Surrogate-model predictions

ML-predicted r²SCAN+rVV10 predicts that Ge2As2Te5(0001) (P-3m1)/InSe(0001) (P63/mmc) has a work of separation of 0.28 J/m².
ML-predicted r²SCAN+rVV10 predicts that LaCu2(10-11) (P6/mmm)/Xe(111) (Fm-3m) (remark: this method failed a lab check: work of separation) has a work of separation of 0.22 J/m².
ML-predicted r²SCAN+rVV10 predicts that the NbB(111)/Ir(001) interface (remark: this method has passed no lab check, and failed one on pairs that react) has a work of separation of 6.12 J/m².
ML-predicted r²SCAN+rVV10 predicts that Cmcm VB(010) on Ccce AuSn4(010) has a work of separation of 3.28 J/m².
ML-predicted r²SCAN+rVV10 predicts that Bi4Se3(0001) (R-3m)/CaCrO4(100) (I41/amd) (remark: this method failed a lab check: work of separation) has a work of separation of 0.38 J/m².
ML-predicted r²SCAN+rVV10 gives I-42d MgGeAs2(100) on R-3m NaRhO2(0001) a work of separation of 1.2 J/m².
ML-predicted r²SCAN+rVV10 gives ZnSe(110) (F-43m)/XeF4(10-2) (P21/c) a work of separation of 0.65 J/m².
ML-predicted r²SCAN+rVV10 gives Pt2B(10-10) (P63/mmc)/LaPd3(110) (Pm-3m) a work of separation of 3.2 J/m².